Rough figures, taken from calculations and perturbed at random

Formula, System, Theory, Remark, Ε(-1/-4) referenced to the valence band edge [eV]
baddeleyite-type HfO2, Hf vacancy, approximate HSE06, the host may rearrange around v_Hf(-1); v_Hf(-4) may not be converged, 2.38